Surrogate-model predictions

1. WSe₂ in P6₃/mmc, I hopping between interstitial positions, bulk 2H, charge state -1: ML-predicted r²SCAN migration barrier 1.3 eV
2. monoclinic ZrO2 in P21/c, S on O's site next to Ti on Zr's site: estimated HSE06 binding energy (positive if they attract) (Fermi level at the conduction band's bottom) 0.58 eV
3. 3C-SiC, B-Co pair (B_Si–Co_C): ML-estimated HSE06 binding energy (positive if they attract) (B_Si(-1) + Co_C(+2) → B_Si–Co_C(+1)) 2.68 eV
4. GaAs, As-Co pair (As_Ga–Coᵢ): ML-estimated HSE06 (remark: shallow levels aren't counted) transition level above valence band (+2/+1) 0.16 eV
5. monoclinic Ga₂O₃, F-Si pair (F_O–Si_O): estimated HSE06 binding energy (positive if they attract) (between neutral defects) 1.31 eV
6. α-quartz SiO2 in P3221, interstitial N next to interstitial Na: ML-HSE06 (remark: shallow levels aren't counted) transition level above valence band (+2/+1) 1.07 eV
7. fluorite CaF₂, Sn-Zr pair (Sn_Ca–Zr_Ca): ML-predicted HSE06 binding energy (positive if they attract) (Sn_Ca(-1) + Zr_Ca(0) → Sn_Ca–Zr_Ca(-1)) 1.19 eV
8. rutile TiO₂, La-N pair (La_Ti–N_O): ML-HSE06 (remark: shallow levels aren't counted) transition level above valence band (+4/+3) 1.61 eV
9. 2H-MoS2 in P63/mmc, Sn on Mo's site next to Ti on Mo's site: ML-estimated HSE06 (remark: shallow levels aren't counted) transition level above valence band (-2/-3) 1.25 eV
10. Ge, Si-Sn pair (Si_Ge–Sn_Ge): ML-predicted HSE06 binding energy (positive if they attract) (between neutral defects) 0.01 eV
11. monoclinic HfO₂ in P2₁/c, S-Ni pair (S_O–Niᵢ): ML-HSE06 binding energy (positive if they attract) (Fermi level at the conduction band's bottom) 0.76 eV
12. cuprite Cu₂O, Si-vacancy pair (Si_O–V_Cu): ML-HSE06 binding energy (positive if they attract) (Si_O(0) + v_Cu(0) + h⁺ → Si_O–v_Cu(+1)) 2.02 eV